Task: estimate the ML-DFT-r2SCAN result for the NaMgAlN$_2$ (001) surface (P2$_1$/c).
Answer: ionisation energy 2.7 eV

Q: What does ML-DFT-r2SCAN give for the LuSc$_3$O$_6$ (111) surface (Ia$\bar{3}$)?
A: The ionisation energy is 6.1 eV.

Task: estimate the ML-DFT-r2SCAN result for the La$_2$Ti$_3$N$_6$ (10$\bar{1}$) surface (C2/m).
Answer: ionisation energy 3.7 eV

Q: What does ML-DFT-r2SCAN give for the ZnMoSn$_2$N$_4$Cl$_2$ (010) surface (Pc)?
A: The ionisation energy is 5.5 eV.